Surrogate-model predictions

## Fd-3m ScNi2(100) on Pnma ThS2(011)
ML-r2SCAN+rVV10 results
remark: this method failed a lab check: work of separation
work of separation: 2.01 J/m²

## Fm-3m Pd(111) on P63/mmc Zn(10-10)
ML-r2SCAN+rVV10 results
work of separation: 3.84 J/m²

## film of Pm-3n W(110) on P6_3/mmc WSe2(0001)
ML-r2SCAN+rVV10 results
remark: this method failed a lab check: work of separation
work of separation: 1.14 J/m²

## film of I4/mcm CoSn2(100) on Immm Nb3B4(001)
ML-r2SCAN+rVV10 results
work of separation: 2.92 J/m²

## film of Pm-3m TbHg(110) on P6/mmm LaCu2(10-11)
ML-r2SCAN+rVV10 results
work of separation: 2.08 J/m²

## film of Pbcn V2C(110) on I4/mmm TiGa3(112)
ML-r2SCAN+rVV10 results
work of separation: 3.87 J/m²

## film of F-43m BeSe(110) on R-3m Ge4As2Te7(0001)
ML-r2SCAN+rVV10 results
work of separation: 0.25 J/m²

## film of Pm-3m SrHg(100) on I4/mcm Zr2Ni(211)
ML-r2SCAN+rVV10 results
work of separation: 2.29 J/m²